Throughout this document, values are a machine-learned model's estimates of what the named functional would produce, not calculations or measurements. Some random noise has been added.

The pairing energy (neutral pair from neutral constituents, positive if bound) for a pair made of substitutional O and a Ti interstitial in diamond cubic Si (Fd-3m, no. 227), according to ML-predicted DFT-HSE06, is about 2.2 eV.
Result for α-germanium containing a single sulfur interstitial attached to the dopant-decorated vacancy Al2V (remark: all defects neutral), ML-predicted DFT-HSE06 level, stepwise interstitial binding energy: 4.82 eV.
Estimated binding energy of the complex (energy cost of separating the pair) for neutral pair from neutral constituents for the N<sub>i</sub>–Ag<sub>i</sub> complex in zincblende Si<sub>0.5</sub>Ge<sub>0.5</sub> (F-43m, ordered alloy) (ML-predicted DFT-HSE06): 1.4 eV.
Next is the vacancy-dopant cluster Al3V in diamond-cubic Ge (Fd-3m) with the gold interstitial attached, where ML-predicted DFT-HSE06 puts the capture energy (drop in energy on adding one neutral interstitial to the neutral cluster) at 4.6 eV.
The table lists the ML-predicted DFT-HSE06 E$_{bind}$ (isolated defects minus complex) for neutral pair from neutral constituents for Pt on Si's site next to Pt on Si's site in diamond cubic Si (Fd-3m) as 0.3 eV.
The short answer is that the ML-predicted DFT-HSE06 binding energy (positive if they attract) (between neutral defects) for a Zr–Ga defect pair (Zrᵢ–Ga_Ge) in zinc-blende SiGe (F4̄3m, an ordered alloy) is about 1.5 eV.
Note that the ML-predicted DFT-HSE06 binding energy (positive if they attract) (between neutral defects) for Co at the Si position complexed with W at the Ge position in zinc-blende SiGe (chemically ordered alloy) is 1.1 eV.
The short answer is that the ML-predicted DFT-HSE06 overall binding energy for the dopant-decorated vacancy BiMg3V in diamond cubic Si (No. 227) (remark: all defects neutral) is 6.4 eV.
The binding energy (positive if they attract) (between neutral defects) that ML-predicted DFT-HSE06 assigns to a Ni-on-Ge substitution next to an O-on-Ge substitution in zinc blende SiGe (alloy with ordered site occupancy) is 0.8 eV.
Applied to the complex formed when ruthenium at an interstitial site joins a complex of one vacancy and four Ga on adjoining lattice sites in diamond-cubic Ge (Fd-3m) (remark: all defects neutral), ML-predicted DFT-HSE06 gives the interstitial trapping energy as 2.5 eV.
